Surrogate-model predictions

With ML-estimated r2SCAN+rVV10, we obtain for fcc Ag (110) on tetragonal Nb3Si2 (100) an interface separation energy of 2.49 J/m².
Calculations on cubic HfB12 (100) on tetragonal FePt (100) with ML-estimated r2SCAN+rVV10 yield an interface separation energy of 4.66 J/m².
Calculations on orthorhombic LaAsTe (001) on cubic Ge (110) with ML-estimated r2SCAN+rVV10 yield an interface separation energy of 1.02 J/m².
With ML-estimated r2SCAN+rVV10, we obtain for monoclinic TaAs2 (20-1) on CsCl-type NdHg (100) an interface separation energy of 2.74 J/m².
Calculations on orthorhombic PtSi (101) on orthorhombic SrCaGe (001) with ML-estimated r2SCAN+rVV10 (remark: this method failed a lab check: work of separation) yield an interface separation energy of 1.99 J/m².
Calculations on Pm-3m ScRh3(110) on Immm Rb2PtS2(013) with ML-estimated r2SCAN+rVV10 (remark: this method failed a lab check: work of separation) yield an interface separation energy of 1.76 J/m².
With ML-estimated r2SCAN+rVV10, we obtain for rhombohedral B13C2 (0001) on monoclinic TaTe2 (20-1) an interface separation energy of 1.34 J/m².
With ML-estimated r2SCAN+rVV10, we obtain for K(110) on ZrC(001) (rock salt structure) (remark: this method has passed no lab check, and failed one on pairs that react) a work of interfacial separation per unit area of 0.59 J/m².